These calculated values have been blurred a little, so none is exact

Crystal, Symmetry, System, Functional, Remark, Result
β-Ga2O3, C2/m, nearest-neighbor pair of Mg replacing a Ga atom and F in place of one O atom, approximate HSE06, -, "energy lowering upon pairing, F_O(+1) + Mg_Ga(-1) → F_O–Mg_Ga(0) 0.89 eV"
zinc-blende ZnS, F-43m, complex of a vacant S site and the S monovacancy at nearest-neighbour separation, approximate HSE06, -, transition level above valence band (+4/+2) 0.83 eV
monoclinic ZrO2, -, Cl substituting O and migrating via a O vacancy in charge state +1, approximate r2SCAN, At the highest saddle the closed shell isn't the lowest electronic state, energy barrier for diffusion (excluding formation) (within the (1 0 0) plane) 2.61 eV
monoclinic HfO2, P21/c, complex of an extra Li atom between lattice sites and La on the Hf sublattice at nearest-neighbour separation, approximate HSE06, -, "energy lowering upon pairing, La_Hf(-1) + Li_i(+1) → La_Hf–Li_i(0) 0.51 eV"
4H-SiC, -, Be_Si-N_C complex, approximate HSE06, -, energy gain upon Be_Si(-2) + N_C(+1) → Be_Si–N_C(-1) 1.84 eV
cubic Y2O3, Ia-3, nearest-neighbour configuration of F substituting for O and an interstitial O atom, approximate HSE06, the host may rearrange around F_O–O_i(+2); the host may rearrange around F_O–O_i(+1), depth of the +2/+1 level below the CBM 5.51 eV
"In0.5Ga0.5As, with In and Ga in alternate (001) planes (the real alloy is mostly random)", -, Be on Ga's site next to S on As's site, approximate HSE06, -, binding energy when E_F lies at the valence band's top 0.35 eV
Si, -, "mobile interstitial Hf with charge 0, diamond-cubic, unpaired electrons: 2", approximate HSE06, "If the spin changes on the way, to 0 unpaired electrons, the barrier in HSE06 could be as low as 2.17 eV", energy barrier for diffusion (excluding formation) (in all three dimensions) 2.35 eV